Learned estimates of DFT results for real and hypothetical materials.

Q: What does ML-r²SCAN+rVV10 give for monoclinic KTeS<sub>2</sub>O<sub>8</sub> (C2/m)?
A: The estimated energy gap is 0.98 eV.

Q: What does ML-r²SCAN+rVV10 with HSE06 band edges give for a selenium dopant on a bromine site (SeBr) in tetragonal thorium nitride bromide (ThNBr) (P4/nmm) (at the allowed chemical potentials that minimize its formation energy) (remark: further charges may be stable)?
A: The defect formation energy E^f for a mid-gap Fermi level is 0.24 eV.

Task: estimate the ML-r²SCAN+rVV10 result for triclinic C<sub>16</sub>H<sub>32</sub>Co<sub>3</sub>N<sub>6</sub>O<sub>16</sub>S<sub>2</sub> (P-1).
Answer: ΔE<sub>f</sub> -0.58 eV/atom

Q: What does ML-r2SCAN give for the triclinic ordered Mg<sub>1.875</sub>Hg<sub>0.125</sub>BeTeSe<sub>2</sub>(010) surface (P1)?
A: The γ<sub>surf</sub> is 0.43 J/m^2.

Task: estimate the ML-r2SCAN result for a neutral vacancy on the nitrogen sublattice (VN) in tetragonal Li<sub>2</sub>GeN<sub>2</sub> (I-42d) (at the N-rich extreme).
Answer: ΔE<sub>f</sub> 3.23 eV

Task: estimate the ML-r²SCAN+rVV10 result for the (0001) surface of Sb2Te2S (R-3m) (from the bulk band edges).
Answer: ionisation energy 4.63 eV

Task: estimate the ML-r²SCAN+rVV10 result for ML h-BN on a Ni (111) electrode.
Answer: unrelaxed W<sub>sep</sub> 0.79 J/m^2

Q: What does ML-r2SCAN give for monoclinic BeSiPON<sub>3</sub> (P2<sub>1</sub>/m)?
A: The static k value is 7.3.

Q: What does ML-r2SCAN give for a (101) slab of tetragonal Ca122 (CaFe<sub>2</sub>As<sub>2</sub>) (I4/mmm)?
A: The vacuum work function is 4.63 eV.

Task: estimate the ML-r2SCAN result for the (10-1) surface of Ca5Mg4 (C2/m).
Answer: γ<sub>surf</sub> 0.58 J/m^2

Q: What does ML-r2SCAN give for the NbMnGe/6H-SiC (0001) contact?
A: The areal energy density of the interface is 2.54 J/m^2.

Task: estimate the ML-r2SCAN result for a single Sr ↔ Ca site swap in tetragonal ordered Ba<sub>0.25</sub>Sr<sub>0.25</sub>Ca<sub>0.5</sub> (P4mm) (charge: 0).
Answer: energy cost of swapping two nearby atoms -0.16 eV

Q: What does ML-r2SCAN give for trigonal Sc<sub>4</sub>GeC<sub>2</sub>As (P-3m1)?
A: The shear elastic modulus is 68 GPa.

Task: estimate the ML-r²SCAN+rVV10 result for monoclinic CoNiP<sub>2</sub>S<sub>6</sub> (C2).
Answer: ΔE<sub>f</sub> -0.42 eV/atom

Task: estimate the ML-r²SCAN+rVV10, from the Fermi surface result for orthorhombic Sb<sub>5</sub>Pd<sub>2</sub>Se<sub>7</sub>O<sub>2</sub> (Cmcm).
Answer: average plasma frequency 2.15 eV

Task: estimate the ML-r²SCAN+rVV10 result for ML Sb<sub>2</sub>Te<sub>3</sub> on a Pd (111) electrode.
Answer: unrelaxed W<sub>sep</sub> 1.89 J/m^2

Task: estimate the ML-r²SCAN+rVV10 with HSE06 band edges result for a RbErO<sub>2</sub> (0001)/hexagonal CdSe (11-20) stack (remark: 4f levels left out).
Answer: hole barrier from RbErO<sub>2</sub> into CdSe 1.29 eV

Task: estimate the ML-HSE06 result for Fe on As's site in CaMg(AsO4)F (C2/c) (remark: further charges may be stable).
Answer: (+1/0) CTL above the VBM 1.20 eV

Q: What does ML-r2SCAN give for monoclinic Hf<sub>2</sub>PbO<sub>6</sub> (C2/m)?
A: The estimated energy gap is 1.51 eV.

Task: estimate the ML-r2SCAN result for the (021) surface of SrYCuS3 (Cmcm) (from the bulk band edges).
Answer: ionisation energy 5.59 eV

Task: estimate the ML-r²SCAN with HSE06 band edges result for the ScRh/BeTe (110) contact (remark: this method failed a lab check).
Answer: n-type Schottky barrier 1.50 eV

Q: What does ML-r2SCAN give for the (11-20) surface of KErO2 (R-3m) (from the bulk band edges) (remark: 4f levels left out)?
A: The ionisation energy is 4.07 eV.

Task: estimate the ML-r2SCAN result for a neutral vacancy on the titanium sublattice (VTi) in monoclinic Ti<sub>2</sub>Sb (C2/m) (at the Ti-rich extreme).
Answer: ΔE<sub>f</sub> 1.34 eV

Task: estimate the ML-r²SCAN+rVV10 result for Ta-Zn-O glass (cation ratio Ta:Zn = 64:36) (remark: a learned potential made the glass).
Answer: ΔE<sub>form</sub> -2.69 eV/atom

Q: What does ML-r²SCAN+rVV10 give for bilayer Sr3Fe2O5Br2 (remark: this method failed a lab check)?
A: The separation work is 0.317 J/m^2.

Q: What does ML-r²SCAN+rVV10 give for SrO (100) on a GaP (110) substrate (remark: this method failed a lab check)?
A: The interface separation energy is 0.55 J/m^2.

Q: What does ML-r²SCAN+rVV10 give for the monoclinic Ga<sub>2</sub>TlCl<sub>3</sub>(100) surface (P2<sub>1</sub>/m)?
A: The ionisation energy is 5.34 eV.

Task: estimate the ML-r²SCAN+rVV10 result for zirconium glass (3.534 g/cc) (remark: a learned potential made the glass).
Answer: Young's modulus E 165 GPa

Q: What does ML-r2SCAN give for the tetragonal Be<sub>4</sub>Cu<sub>8</sub>Hf(301) surface (I4/mmm)?
A: The vacuum work function is 4.52 eV.

Task: estimate the ML-r2SCAN result for NaZn2(InO3)Cl2 (R32).
Answer: high-frequency dielectric constant 3.00

Task: estimate the ML-r2SCAN result for Ca2HgO2(O2) (C2/m) (remark: without LO-TO splitting).
Answer: maximum zone-center phonon frequency (no LO-TO splitting) 737 1/cm

Q: What does ML-r²SCAN+rVV10 give for Si<sub>26.2</sub>W<sub>8.7</sub>O<sub>37.7</sub>N<sub>27.3</sub> glass (remark: a learned potential made the glass)?
A: The Young's modulus E is 122 GPa.